{"compound": "La21Al3Te16N8O8", "space_group": "P21/c", "method": "ML-r2SCAN+rVV10", "remark": "without LO-TO splitting", "highest phonon wavenumber at q = 0 (without LO–TO splitting) [cm-1]": 759}